Task: estimate the ML-r2SCAN with HSE06 band edges result for In/diamond(001) (remark: this method failed a lab check).
Answer: n-type SBH 4.52 eV